Output of a DFT surrogate for known or invented materials (not calculations).

| Formula | Symmetry | Case | Functional | Remark | Result |
|---|---|---|---|---|---|
| Sr2BeS3 | P-3m1 | - | ML-r2SCAN and r2SCAN+rVV10 | - | static dielectric constant 10.9 |
| SrAlFe$_4$Ge$_3$Ir$_3$ | I4mm | - | ML-r2SCAN | - | resistivity at 300 K 65 μΩ cm |
| K3SbMo2O9 | C2 | - | ML-r2SCAN+U | - | hole mass 8.0 m_e |
| In2Si3Sn3As2Se18 | P1 | (10-2) surface | ML-r2SCAN+rVV10 | - | ionization potential 5.58 eV |
| Ti$_6$Cu$_2$Ni$_3$Rh$_2$ | Imm2 | - | ML-r2SCAN | - | plasma frequency 2.56 eV |
| Ho$_2$Te$_3$ | Fddd | (001) face | an ML model of the study of adsorption in HSE06+D4 (starting from r2SCAN+rVV10's structures) | - | adsorption energy of S by HSE06+D4 -0.38 eV |
| theta-AlF$_3$ | - | - | ML-r2SCAN | - | electronic permittivity 1.86 |
| KF (100) (Fm$\bar{3}$m) on a NbB$_4$ (101) (Pnnm) substrate | - | - | ML-r2SCAN+rVV10 | this method failed a lab check | work of separation 0.60 J/m² |
| Ta$_6$RhIr$_5$ | Immm | (031) face | ML-PBEsol | - | work function 4.61 eV |
| Ca$_2$Mg$_5$As$_3$N$_2$ | I4/mmm | (103) face | ML-r2SCAN | - | surface energy 0.95 J/m2 |
| K$_2$HgGeS$_4$ | I$\bar{4}$2m | (001) face, from the bulk band edges | ML-r2SCAN+rVV10 | - | ionization potential 4.73 eV |
| ZrTe$_5$ (021) (Cmcm) contact on LiNbO$_2$ (0001) (P6$_3$/mmc) | - | - | ML-r2SCAN+rVV10 with HSE06 band edges | this method failed a lab check | electron barrier 2.26 eV |
| Cr$_3$Al$_2$B$_4$ | Immm | (011) face | ML-r2SCAN | - | surface energy 2.57 J/m2 |
| Na$_2$Zn$_2$O$_5$ | Pna2$_1$ | - | ML-r2SCAN | - | formation energy -1.17 eV/atom |
| FeNbO$_4$ | P2/c | Nb on the Fe site | ML-HSE06 | further charges may be stable | transition level above valence band (+1/0) 3.35 eV |
| F in Ir at 600 K | - | - | ML-r2SCAN | - | free energy of segregation to grain boundaries -1.54 eV |